Learned estimates of DFT results for materials that may not exist (not simulated directly):

According to ML-r²SCAN+rVV10, Si–B–Zn–O glass (29.7 at.% Si, 2.8 at.% B, 2.1 at.% Zn and 65.5 at.% O) (remark: a learned potential made the glass) has a Young's modulus (Y) of 60 GPa.
At the ML-r²SCAN+rVV10 with HSE06 band edges level, I4/mmm NbPd3(112) on Fm-3m PbS(110) (remark: this method failed a lab check) shows an n-type barrier height of -0.27 eV.
According to ML-r²SCAN with HSE06 band edges, RuO2 on Si(111) (remark: this method failed a lab check) has an n-type barrier height of 0.42 eV.
At the ML-HSE06 level, Ca6SbP3 [P21/m, monoclinic] shows a predicted energy band gap of 1.34 eV.
According to ML-r²SCAN+D4, Al9Sb7Se9 [P3, trigonal] has a formation energy from the elements of -0.63 eV/atom.
According to ML-HSE06+SOC, the Si1−xGex (x = 0.21875)/Ge heterojunction, strained to Si0.4375Ge0.5625 (001) (remark: this method failed a lab check) has a ΔE_c (Ge relative to Si0.78125Ge0.21875) of 0.53 eV.
According to ML-HSE06, InSbS4(101) [Imma, orthorhombic] (from the bulk band edges) has an ionization energy of 6.36 eV.
At the ML-r²SCAN+rVV10 level, amorphous Ta71W29 oxide (remark: a learned potential made the glass) shows a formation energy per atom (E_form) of -2.77 eV/atom.